Estimated by a model fitted to DFT

LaAsTe(001)/OsP₂(010) by ML-r2SCAN+rVV10 → interface separation energy 1.12 J m⁻²
TiSi₂(010) (Cmcm)/Cu(110) by ML-r2SCAN+rVV10 → interface separation energy 3.64 J m⁻²
cubic CdS(110)/Ag₂SO₄(011) by ML-r2SCAN+rVV10 → interface separation energy 0.95 J m⁻²
IrGe(001)/Cu(110) by ML-r2SCAN+rVV10 → interface separation energy 2.88 J m⁻²
RbTmS₂(101̄1)/KLuS₂(101̄1) by ML-r2SCAN+rVV10 → interface separation energy 1.16 J m⁻²
ZrS₃(001)/BaF₂(110) by ML-r2SCAN+rVV10 → interface separation energy 0.27 J m⁻²
I4/mmm Sr3Ti2O7(001) on P-4m2 Ga2AsP(100) [zincblende (110)] by ML-r2SCAN+rVV10 → interface separation energy 0.88 J m⁻²
Co₂FeAl(100)/KGa₃(112) by ML-r2SCAN+rVV10 (remark: this method failed a lab check: work of separation) → interface separation energy 2.91 J m⁻²
Cmcm HfSi2(021) on P63/mcm Zr5Si3(10-10) by ML-r2SCAN+rVV10 → interface separation energy 3.38 J m⁻²
Nb(110) on LiTaO3(11−20) (lithium niobate structure) by ML-r2SCAN+rVV10 (remark: this method failed a lab check: a work of adhesion's change between two substrates) → work of interfacial separation per unit area 2.32 J m⁻²
YPO₄(110)/Ba₅Ta₄O₁₅(0001) by ML-r2SCAN+rVV10 → interface separation energy 0.78 J m⁻²
Pnma NiSi(001) on R-3m ScAlCO(01-12) by ML-r2SCAN+rVV10 (remark: this method failed a lab check: work of separation) → interface separation energy 2.06 J m⁻²
ZrAl₃(101)/Ti₃Se₄(101̄0) by ML-r2SCAN+rVV10 → interface separation energy 1.71 J m⁻²
Ta₂GaC(0001)/GaGeTe(0001) by ML-r2SCAN+rVV10 (remark: this method failed a lab check: work of separation) → interface separation energy 1.34 J m⁻²
CaO(100)/BaH₂(001) by ML-r2SCAN+rVV10 → interface separation energy 0.66 J m⁻²
I41/amd WB(001) on P42/mnm V8N(100) by ML-r2SCAN+rVV10 → interface separation energy 6.1 J m⁻²
CoSi₂(110)/Cu₂ZnGeSe₄(001) by ML-r2SCAN+rVV10 (remark: this method failed a lab check: work of separation) → interface separation energy 0.96 J m⁻²
P6/mmm ScB2(11-20) on Pnma PtSi(011) by ML-r2SCAN+rVV10 → interface separation energy 4.17 J m⁻²
Ir(100)/TlInSe₂(110) by ML-r2SCAN+rVV10 (remark: this method failed a lab check: work of separation) → interface separation energy 2.33 J m⁻²
Zr₅Si₃(101̄0)/MoP(101̄0) by ML-r2SCAN+rVV10 → interface separation energy 3.93 J m⁻²
R-3m LiRhO2(10-14) on Pbam PbZrO3(001) by ML-r2SCAN+rVV10 → interface separation energy 2.34 J m⁻²
Ta(110)/Lu₂WO₆(001) by ML-r2SCAN+rVV10 (remark: this method failed a lab check: work of separation) → interface separation energy 2.82 J m⁻²
Cmcm ScGe2(010) on P6/mmm SrPd5(10-10) by ML-r2SCAN+rVV10 → interface separation energy 3.54 J m⁻²
Fm-3m CoSi2(111) on P-3m1 MgBr2(0001) by ML-r2SCAN+rVV10 (remark: this method failed a lab check: work of separation) → interface separation energy 0.32 J m⁻²